Read every value below as a machine-learned estimate of what the stated method would give, not as a calculation or measurement. Some random noise has been added.

We consider Fe2P-type Pd2Si(11-21) covered first with 0.14 ML of C and then with Pt(001) (remark: this method has passed no lab check, and failed one on pairs that react), for which the ML-r2SCAN+rVV10 relaxed work of separation (cost per unit area of detaching the film, with the impurity on the more favourable face) is 3.5 J/m².
Within ML-r2SCAN, the work of separation (relaxed, with the impurity staying on whichever surface gives the lower energy) for Na(110) in contact with TiO2-ended SrTiO3(001) (cubic perovskite structure) across an interface containing 13.2 atoms of Si per square nanometre (remark: not checked against measurements) comes to 0.9 J/m².
The value we adopt for the ML-r2SCAN relaxed work of separation (cost per unit area of detaching the film, with the impurity on the more favourable face) of the Ca(111)/ScB2(10-11) (aluminium diboride structure) stack with a sheet density of 1.2e15 Al atoms per cm² between the layers (remark: not checked against measurements) is 1.4 J/m².
System: TaN-ended Ta2N(11-21) (ε-Fe2N structure) coated with Ag(111), with 9.8 atoms of H per square nanometre at the boundary (remark: this method has passed no lab check, and failed one on pairs that react); functional: ML-r2SCAN+rVV10; relaxed separation work: 1.7 J/m².
Property: relaxed interfacial work of separation; system: a film of W(110) on X2 oxyorthosilicate-type Y2SiO5(-111) with 4.0e14 atoms/cm² of Cl at the interface (remark: this method failed a lab check: a work of adhesion's change between two substrates); ML-r2SCAN+rVV10 value: 0.61 J/m².
If ML-r2SCAN+rVV10 is used for an interface holding 3/4 ML of C between TiAl(101) and HfO2(101) (tetragonal zirconia structure) (remark: this method failed a lab check: a work of adhesion's change between two substrates), the resulting work of adhesion (energy per area to part the interface into relaxed surfaces, leaving the impurity where the energy is lower) is 0.3 J/m2.
ML-r2SCAN+rVV10 puts the interfacial work of separation (both surfaces relaxed, impurity retained by the one that binds it more strongly) for the interface between Nb(110) and GaN(10-10) (wurtzite structure) containing a sheet density of 1.1e15 Mg atoms per cm² (remark: this method failed its lab check) at about 2.40 J/m2.
The ML-r2SCAN+rVV10 result for the work of adhesion (energy per area to part the interface into relaxed surfaces, leaving the impurity where the energy is lower) of the Li(110)/wurtzite-type AlN(11-20) interface after the addition of 1.1e15 atoms/cm² of N (remark: this method failed its lab check) is about 0.5 J/m2.
